Properties predicted by machine learning for possibly hypothetical materials

ML-r2SCAN run on Rb2TeF8 [Imm2] finished: ω_max = 685 1/cm
ML-r2SCAN run on Na2SrGeS4 [No. 121] finished: ω_max = 403 1/cm
ML-r2SCAN run on Y5Fe4Bi6I5O20 [Pma2] finished: ω_max = 743 1/cm
ML-r2SCAN+U run on Li8PdO6 [No. 148] finished: ω_max = 743 1/cm
ML-r2SCAN+U run on Ni2FeF6 [No. 60] finished: ω_max = 537 1/cm
ML-r2SCAN+rVV10 run on BaSe2F10 [No. 15] finished: ω_max = 657 1/cm
ML-r2SCAN+rVV10 run on BaSrTe4 [P4/nbm] finished: ω_max = 178 1/cm
ML-r2SCAN run on Zn8Rh4B [No. 227] finished: ω_max = 585 1/cm
ML-r2SCAN+rVV10 run on hafnium nitride bromide [No. 166] finished: ω_max = 720 1/cm
ML-r2SCAN run on YHfCo2 [No. 123] finished: ω_max = 237 1/cm
ML-r2SCAN+U run on Sr2V3GaO6F4 [No. 11] finished: ω_max = 786 1/cm
ML-r2SCAN+rVV10 run on BaMg2As2 [No. 164] finished: ω_max = 309 1/cm
ML-r2SCAN run on ordered Mg3In1.5Al0.5 [No. 164] finished: ω_max = 267 1/cm
ML-r2SCAN run on Li2CdHfS4 [No. 121] finished: ω_max = 437 1/cm
ML-r2SCAN+rVV10 run on Mg2Sc2Se4S [No. 164] finished: ω_max = 356 1/cm
ML-r2SCAN run on Sr2CuCl6 [No. 64] finished: ω_max = 316 1/cm
ML-r2SCAN+rVV10 run on RbCl [Fm-3m] finished: ω_max = 175 1/cm
ML-r2SCAN+U run on Bi2LaMoO6 [No. 31] finished: ω_max = 655 1/cm
ML-r2SCAN run on MnGa3 [No. 136] finished: ω_max = 337 1/cm
ML-r2SCAN run on BaSbF5 [No. 57] finished: ω_max = 544 1/cm
ML-r2SCAN run on Na6WN4 [No. 1] finished: ω_max = 865 1/cm
ML-r2SCAN+rVV10 run on C16H17NO4 [No. 4] finished: ω_max = 3322 1/cm
ML-r2SCAN+rVV10 run on Ba3Hg2Mo6P2Se20 [No. 2] finished: ω_max = 452 1/cm
ML-r2SCAN run on Mn2As [P4/nmm] finished: ω_max = 263 1/cm
ML-r2SCAN+U run on Mn2TaO3(VO4) [Cm] finished: ω_max = 988 1/cm
ML-r2SCAN run on KZnP [P63/mmc] finished: ω_max = 357 1/cm
ML-r2SCAN+U run on Sr6Zn4Co3MoO16 [No. 2] finished: ω_max = 744 1/cm
ML-r2SCAN run on Nb2FeB2 [No. 127] finished: ω_max = 682 1/cm
ML-r2SCAN+rVV10 run on Mn(C4H4O2)2(SeCO)2 [No. 12] finished: ω_max = 3405 1/cm
ML-r2SCAN run on Pr(CH3ON)2(HCO2)3 [No. 5] finished: ω_max = 3534 1/cm
ML-r2SCAN+rVV10 run on Ba12Sb4As2S3 [Imm2] finished: ω_max = 233 1/cm
ML-r2SCAN+rVV10 run on TlCeCuSe3 [No. 63] finished: ω_max = 220 1/cm